Approximate values from a learned model for possibly hypothetical materials (not simulated directly):

Formula  Symmetry  System  Functional  Ionization potential [eV]
GeO₂(101)  No. 92  from the bulk band edges  ML-r2SCAN meta-GGA  8.91